Compound, Theory, Remark, Effective work function [eV]
RuOs on top of amorphous Al2O3, ML-DFT-r2SCAN, a learned potential made the glass; this method failed a lab check, 4.56
crystalline CuIr on top of amorphous ZrO2, ML-DFT-r2SCAN, a learned potential made the glass; this method failed a lab check, 4.76
ZrY on top of amorphous SiO2, ML-DFT-r2SCAN, a learned potential made the glass; this method failed a lab check, 3.23
"crystalline MoZn on top of amorphous HfO2, interfacial oxygen 7 nm⁻²", ML-DFT-r2SCAN, a learned potential made the glass; this method failed a lab check, 4.87
"Tl3Ni on top of amorphous ZrO2, interfacial oxygen 7 nm⁻²", ML-DFT-r2SCAN, a learned potential made the glass; this method failed a lab check, 4.92
"crystalline W3TaC4 on top of amorphous ZrO2, interfacial oxygen 4.5 nm⁻²", ML-DFT-r2SCAN, a learned potential made the glass; this method failed a lab check, 4.11
Bi3Cu on amorphous HfSiO4, ML-DFT-r2SCAN, a learned potential made the glass; this method failed a lab check, 4.45
RhTi on amorphous ZrO2 with 2 O/nm² between them, ML-DFT-r2SCAN, a learned potential made the glass; this method failed a lab check, 3.93
Cu3Si on top of amorphous SiO2, ML-DFT-r2SCAN, a learned potential made the glass; this method failed a lab check, 4.24
LuTc on top of amorphous Al2O3, ML-DFT-r2SCAN, a learned potential made the glass; this method failed a lab check, 3.45
"crystalline AlHf on top of amorphous HfO2, interfacial oxygen 2 nm⁻²", ML-DFT-r2SCAN, a learned potential made the glass; this method failed a lab check, 3.63
TlTi on top of amorphous HfO2, ML-DFT-r2SCAN, a learned potential made the glass; this method failed a lab check, 3.66
largely disordered SrZr on top of amorphous HfO2, ML-DFT-r2SCAN, a learned potential made the glass; this method failed a lab check, 3.29
crystalline Os on top of amorphous ZrO2, ML-DFT-r2SCAN, a learned potential made the glass; this method failed a lab check, 4.56
NiNb on top of amorphous Al2O3, ML-DFT-r2SCAN, a learned potential made the glass; this method failed a lab check, 4.01
Cd3Ti on top of amorphous ZrO2, ML-DFT-r2SCAN, a learned potential made the glass; this method failed a lab check, 3.76